ML-r²SCAN+rVV10 predicts that amorphous Sn69Al16Ga15 oxide (remark: a learned potential made the glass) has a formation energy per atom of -1.97 eV atom⁻¹.
ML-r²SCAN+rVV10 predicts that a-Lu0.88Hf0.12O1.56 (remark: a learned potential made the glass) has a formation energy per atom of -3.70 eV atom⁻¹.
ML-r²SCAN+rVV10 predicts that a-Ag0.32Ge0.1As0.2Sb0.38 (remark: a learned potential made the glass) has a formation energy per atom of 0.17 eV atom⁻¹.
ML-r²SCAN gives amorphous Cr0.41Co0.27B0.32 alloy (remark: a learned potential made the glass) a formation energy per atom of 0.05 eV atom⁻¹.
ML-r²SCAN+rVV10 predicts that amorphous Ta47Nb41La12 oxide (remark: a learned potential made the glass) has a formation energy per atom of -3.04 eV atom⁻¹.
ML-r²SCAN+rVV10 gives amorphous Fe55Al35Si10 oxide (remark: a learned potential made the glass) a formation energy per atom of -2.61 eV atom⁻¹.
ML-r²SCAN+rVV10 predicts that amorphous As29S29Te42 (remark: a learned potential made the glass) has a formation energy per atom of 0.05 eV atom⁻¹.
ML-r²SCAN+rVV10 gives amorphous Co59Si41 oxynitride with 32% N (remark: a learned potential made the glass) a formation energy per atom of -1.74 eV atom⁻¹.